Machine-learning estimates (not calculations).

ML-r2SCAN with hybrid band edges gives the a-Hf0.5Nd0.5O1.07N0.46/4H-SiC interface (remark: a learned potential made the glass; this method failed a lab check; 4f levels left out) an electron barrier of 0.0 eV.

ML-r2SCAN with HSE06 band edges gives a NiSb2 contact to GaSb(100) (remark: this method failed a lab check) an electron barrier of 0.5 eV.

ML-r2SCAN+rVV10 gives a Ni(001) coating on AlF3(11−20) (remark: this method failed a lab check) a work of separation of 0.4 J/m².

ML-HSE06 gives Fr2BaGa2H6 (P212121) an estimated band gap of 3.0 eV.

ML-r2SCAN+rVV10 predicts that Sr(001) on B-ended MgB2(0001) (aluminium diboride structure) (remark: this method failed a lab check) has a work of separation of 3.0 J/m².

ML-r²SCAN gives PdSnAs(100) (P21/c) a work function of 4.7 eV.

ML-r2SCAN+rVV10 gives Ag(001) on Al-ended AlB2(10−14) (aluminium diboride structure) (remark: this method failed a lab check) a work of separation of 2.0 J/m².

ML-r²SCAN gives Cs2C2 (I41/acd) a hole mass of 2.6 m_e.